These calculated values have been blurred a little, so none is exact.

With the approximate r²SCAN+rVV10 with HSE06 band edges functional, the conduction offset (film less substrate) for the GeTe(11-20) (R3m)/NiO(100) (Fm-3m) interface works out to about -2.76 eV.
The approximate r²SCAN+rVV10 with HSE06 band edges result for the conduction offset (film less substrate) of the RbLaSe2(10-14) (R-3m)/BeO(11-20) (P6_3mc) interface is about -3.3 eV.
The approximate r²SCAN+rVV10 with HSE06 band edges prediction for the conduction offset (film less substrate) of the BAs(110) (F-43m)/Si(111) (Fd-3m) interface is 0.48 eV.
For the conduction offset (film less substrate) of Fd-3m ZnAl2O4(110) on F-43m BP(110), approximate r²SCAN+rVV10 with HSE06 band edges yields about 0.8 eV.
This section concerns the GaN(111)A (F-43m)/WS2(0001) (P6_3/mmc) interface, whose conduction offset (film less substrate) in approximate r²SCAN+rVV10 with HSE06 band edges is -0.27 eV.
Evaluating the conduction offset (film less substrate) for F-43m InSb(110) on Pbcn AlTaO4(010) with approximate r²SCAN+rVV10 with HSE06 band edges gives about -1.78 eV.
We consider P3121 Te(10-10) on Pnma NaMgF3(001), for which the approximate r²SCAN+rVV10 with HSE06 band edges conduction offset (film less substrate) is -3.4 eV.
System: Fm-3m Na2Te(110) on I41/amd TiO2(101); functional: approximate r²SCAN+rVV10 with HSE06 band edges; conduction offset (film less substrate): 2.01 eV.
For the MoTe2(0001) (P6_3/mmc)/Li2CeN2(0001) (P-3m1) interface, we find the approximate r²SCAN+rVV10 with HSE06 band edges conduction offset (film less substrate) to be about -1.8 eV.
Approximate r²SCAN+rVV10 with HSE06 band edges conduction offset (film less substrate) for the ZnS(110) (F-43m)/RuAs2(010) (Pnnm) interface: about 2.3 eV.
What does approximate r²SCAN+rVV10 with HSE06 band edges give for the conduction offset (film less substrate) of the SiO2(001) (I-42d)/CdZnTe2(100) (P-4m2) [zincblende (110)] interface? about 2.6 eV.
For the SrTiO3(110) (Pm-3m)/AlF3(10-14) (R-3c) interface, the conduction offset (film less substrate) at the approximate r²SCAN+rVV10 with HSE06 band edges level of theory is about -3.82 eV.
Checked the approximate r²SCAN+rVV10 with HSE06 band edges conduction offset (film less substrate) for the Ga2AsP(100) (P-4m2) [zincblende (110)]/YCrO3(001) (Pnma) interface and got -0.88 eV.
Estimated conduction offset (film less substrate) for the Ga2AsP(001) (P-4m2) [zincblende (100)]/Bi2GeO5(100) (Cmc2_1) interface (approximate r²SCAN+rVV10 with HSE06 band edges): about 0.5 eV.
